# Approximate values from a learned model for possibly hypothetical materials

We ran ML-HSE06 hybrid DFT on CoSTeZn (P-4m2) and found that its electronic contribution to the dielectric constant is 7.17.

When Ga-doped W at 550 K is calculated with ML-r2SCAN meta-GGA, the free energy of solute segregation to grain boundaries is -1.01 eV.

When Ge3Li4Mg2O16Si3 (P-1) is calculated with ML-HSE06 hybrid DFT, the estimated energy gap is 5.93 eV.

We ran ML-HSE06 hybrid DFT on HfO12Sb2Sr5 (P-31m) and found that its electronic contribution to the dielectric constant is 3.53.

When glassy C14H20Ti66 (density 2.160 g/cm³) is calculated with ML-r²SCAN+rVV10 (remark: a learned potential made the glass), the Young's modulus of elasticity is 132 GPa.

When a H vacancy (V_H) in B3CuH21N3Na2 (P1) is calculated with ML-r²SCAN+rVV10 with HSE06 band edges (remark: further charges may be stable), the E(0/-1) - E_VBM is 3.64 eV.

When Ga4O11Y4 (P1) is calculated with ML-r2SCAN meta-GGA, the effective mass (holes) is 1.20 mₑ.

We ran ML-r²SCAN+rVV10 on the Ni2Si(101) (Co2Si type)–Sr(111) interface (remark: this method failed a lab check) and found that its separation work is 2.30 J m⁻².

We ran ML-r²SCAN+rVV10 on cubic GaSb(110)/tetragonal FePt(001) (remark: this method failed a lab check) and found that its ideal work of separation (W_sep) is 2.49 J m⁻².

We ran ML-r²SCAN+rVV10 with HSE06 band edges on Pnma Ca3AsN(100) on P42/nmc ZrO2(100) and found that its VBO (Ca3AsN − ZrO2) is 3.62 eV.

When ZnS0.125Se0.875/Al0.125Ga0.875As0.875Sb0.125 on GaAs(001) is calculated with ML-HSE06 with spin–orbit coupling (remark: this method failed a lab check), the CBO (Al0.125Ga0.875As0.875Sb0.125 − ZnS0.125Se0.875) is -0.01 eV.

When Cs3KO8Te2 (P-3m1) is calculated with ML-r2SCAN meta-GGA, the incompressibility is 24.7 GPa.

We ran an ML model of the study of adsorption in HSE06 (starting from r²SCAN's structures) on Al9Mg3Ni2 (121) (Immm) and found that its DFT-HSE06 adsorption energy of atomic hydrogen is -0.35 eV.

When NaH4C2PO6 (P2_1) is calculated with ML-r2SCAN meta-GGA, the electronic contribution to the dielectric constant is 2.28.

When cubic AlP(110)/cubic RbF(100) is calculated with ML-r²SCAN+rVV10 (remark: this method failed a lab check), the ideal work of separation (W_sep) is 0.48 J m⁻².

We ran ML-HSE06 hybrid DFT on a substitutional C impurity at the N site (C_N) in NO2ScZn2 (Cmc2_1) (remark: further charges may be stable) and found that its E(0/-1) - E_VBM is 1.96 eV.